Rough figures, taken from calculations and perturbed at random

approximate HSE06 run on wurtzite AlN, Mg_Al-V_N pair finished: binding energy (positive if they attract) (Mg_Al(-1) + v_N(+1) → Mg_Al–v_N(0)) = 1.3 eV
approximate HSE06 run on hafnon (HfSiO4), N_O-N_O complex finished: +1/0 thermodynamic level (from VBM) = 2.09 eV
approximate HSE06 run on monoclinic HfO2, Lu_Hf-Y_Hf complex (remark: the host may rearrange around Lu_Hf–Y_Hf(+2); the host may rearrange around Y_Hf(+1)) finished: binding energy (positive if they attract) (Fermi level at the host's own trapped hole's level) = 1.34 eV
approximate r2SCAN run on Si in Fd-3m, interstitial Sn carrying total charge +2, diamond-cubic finished: migration barrier (in all three dimensions) = 1.04 eV
approximate HSE06 run on 4H-SiC, S on C's site next to interstitial N finished: thermodynamic charge transition level (+1/-1) from the valence band = 3.04 eV
approximate r²SCAN run on zinc blende gallium(III) antimonide in F-43m, interstitial vanadium diffusion, +1 charge state, unpaired electrons: 4 (remark: In r2SCAN, at the lowest form, a mostly filled level lies 0.12 eV above the host's conduction edge, so with that method's gap the defect may not hold this charge there) finished: migration barrier for 3D percolation = 1.15 eV
approximate r2SCAN run on Y2O3 in Ia-3, Be migration by the vacancy mechanism, bixbyite, on Y's site, paired with a vacancy of Y, charge -4 (remark: The guest and the vacancy have formal charges of one sign, so they may repel, and be kept together only by the definition) finished: hopping barrier for long-range diffusion (in all three dimensions) = 2.35 eV
approximate HSE06 run on monoclinic ZrO2 in P21/c, single Ga atom replacing Zr next to one Sr atom in place of a host Zr atom (remark: the host may rearrange around Ga_Zr–Sr_Zr(-1); the host may rearrange around Sr_Zr(0)) finished: energy gain upon Ga_Zr(-1) + Sr_Zr(0) → Ga_Zr–Sr_Zr(-1) = 1.39 eV
approximate r2SCAN run on ZrSiO4 in I41/amd, interstitial Ge atoms [+4], zircon-type (remark: r2SCAN's barrier changed by +0.51 eV from the smaller supercell to the larger, so it may not be converged in the cell's size) finished: kinetic barrier to long-range diffusion (along [0 0 1]) = 1.11 eV
approximate r2SCAN run on TiO2, Sr on Ti moving with a neighbouring V_Ti with charge -6, rutile (remark: The guest and the vacancy have formal charges of one sign, so they may repel, and be kept together only by the definition) finished: migration barrier (in all three dimensions) = 2.14 eV
approximate HSE06 run on zinc-blende SiGe in F-43m, C atom occupying a Si site next to a vacant Ge site, an ordered alloy (remark: C_Si–v_Ge(0) can rearrange into a lower defect; C_Si–v_Ge(-1) can rearrange into a lower defect) finished: transition level above valence band (0/-1) = -0.05 eV
approximate HSE06 run on wurtzite GaN, nearest-neighbour pair of the S-on-N substitution and the Mg-on-Ga substitution finished: binding energy with pair and constituents neutral = 3.27 eV
approximate HSE06 run on α-Al2O3 in R-3c, Y on the Al site finished: +1/0 ionization level above the VBM = -0.21 eV
approximate HSE06 run on zinc-blende GaP, Se on the P site paired with a P vacancy [+2] (remark: The guest and the vacancy have formal charges of one sign, so they may repel, and be kept together only by the definition; The lowest form's or the saddle's largest moves, in the smaller cell and then in HSE06, add up to over 0.8 Å, so HSE06's value is less sure) finished: migration barrier (in all three dimensions) = 2.24 eV
approximate HSE06 run on zinc-blende AlAs, nearest-neighbour pair of one H atom in an interstitial position and substitutional C on the As site finished: binding energy (positive if they attract) (C_As(-1) + H_i(+1) → C_As–H_i(0)) = 1.38 eV
approximate HSE06 run on α-quartz SiO2, O_i-O_i pair finished: +1/0 thermodynamic level (from VBM) = 0.89 eV
approximate HSE06 run on HfZrO4 in Pc, W on Hf's site next to a vacancy of O, an ordered alloy finished: thermodynamic charge transition level (+4/+3) from the valence band = 3.12 eV
approximate HSE06 run on zinc-blende GaAs, nearest-neighbour pair of one Ga atom in place of a host As atom and a single Mg atom replacing Ga finished: binding energy when E_F lies at mid-gap = 0.18 eV
approximate r2SCAN run on orthorhombic NiSi, F interstitial finished: rate-limiting migration barrier (along [0 1 0]) = 0.71 eV
approximate HSE06 run on Cu2O in Pn-3m, Ge migration by the interstitial mechanism, cuprite, charge +2 finished: migration enthalpy (in all three dimensions) = 0.25 eV
approximate HSE06 run on BeO in P63mc, mobile interstitial Cl in the -1 charge state, wurtzite finished: activation energy for migration (in all three dimensions) = 2.22 eV
approximate HSE06 run on bixbyite In2O3 in Ia-3, Zn in place of one In atom paired with interstitial H finished: neutral-state association energy = 3.17 eV
approximate HSE06 run on InGaZnO4 in P2/m, substitutional fluorine on the oxygen sublattice beside a fluorine atom occupying an oxygen site, an ordered alloy finished: binding energy with the Fermi level at mid-gap = -0.24 eV
approximate HSE06 run on zinc-blende InP in F-43m, C substituting for P immediately neighbouring a single Mg atom replacing In finished: binding energy for C_P(-1) + Mg_In(-1) → C_P–Mg_In(-2) = -0.44 eV
approximate HSE06 run on tetragonal GeO2, Si replacing a Ge atom next to a missing Ge atom (remark: the host may rearrange around Si_Ge–v_Ge(0); Si_Ge–v_Ge can rearrange into a lower defect; v_Ge(0) can rearrange into a lower defect; the host may rearrange around v_Ge(0); v_Ge can rearrange into a lower defect) finished: pair binding energy at total charge 0 = -0.48 eV
approximate HSE06 run on β-Si3N4, complex of Ge on the Si sublattice and a single C atom replacing N at nearest-neighbour separation finished: pair binding energy at total charge -1 = 0.37 eV